melt-quenched amorphous Ge0.53Te0.22Se0.2P0.05; ML-r2SCAN with HSE06's shift (remark: a learned potential made the glass; this method failed a lab check); predicted Tauc bandgap Eg: 0.4 eV
melt-quenched amorphous S0.81Sb0.08Ge0.08Si0.03; ML-r2SCAN+D3 (remark: a learned potential made the glass); predicted bandgap energy with band tails omitted: 2.1 eV
(101) Zn8Al3La32Si surface (I-4m2, #119); ML-r2SCAN; surface energy: 0.9 J/m2
crystalline Ta3Zr on top of Al2O3, with 4.5 interfacial O atoms per nm²; ML-r2SCAN (remark: a learned potential made the glass; this method failed a lab check); effective work function (EWF): 3.9 eV